## Cs₃NiO₃ (cesium nickel oxide) [#12], neutral oxygen vacancy, O-rich conditions
ML-r2SCAN+U results
formation energy E_f: 2.33 eV

## Ba₂ZnRuO₆ (barium zinc ruthenium oxide) [#225], neutral oxygen vacancy, O-rich conditions
ML-DFT (r2SCAN) results
formation energy E_f: 1.47 eV

## Ba₅Nb₅O₁₇ (barium niobium oxide) [#58], neutral barium vacancy, Ba-rich conditions
ML-DFT (r2SCAN) results
formation energy E_f: 3.49 eV

## YIn₄Te₇ (yttrium indium telluride) [#164], neutral indium vacancy, In-rich conditions
ML-r2SCAN+rVV10 results
formation energy E_f: 0.45 eV

## Ca₂VN₃ (calcium vanadium nitride) [#2], neutral vanadium vacancy, V-rich conditions
ML-DFT (r2SCAN) results
formation energy E_f: 7.92 eV

## Nb₃AlN (niobium aluminum nitride) [#63], neutral nitrogen vacancy, N-rich conditions
ML-DFT (r2SCAN) results
formation energy E_f: 3.21 eV

## AuNbF6 [R-3], neutral F vacancy, F-rich
ML-DFT (r2SCAN) results
formation energy E_f: 4.47 eV

## Pb2SeO5 [C2/m], neutral O vacancy, O-rich
ML-DFT (r2SCAN) results
formation energy E_f: 1.17 eV

## LaAcO₂ (lanthanum actinium oxide) [#166], neutral oxygen vacancy, O-rich conditions
ML-DFT (r2SCAN) results
formation energy E_f: 6.78 eV

## ordered In₀.₈₇₅Ga₀.₁₂₅Sb [#216], neutral gallium vacancy, Ga-rich conditions
ML-r2SCAN+rVV10 results
formation energy E_f: 2.10 eV

## V6Co3Pt3AuN [Cmmm], neutral Co vacancy, Co-rich
ML-DFT (r2SCAN) results
formation energy E_f: 1.53 eV

## ZrAuSb₂ (zirconium gold antimonide) [#38], neutral zirconium vacancy, Zr-rich conditions
ML-DFT (r2SCAN) results
formation energy E_f: 2.75 eV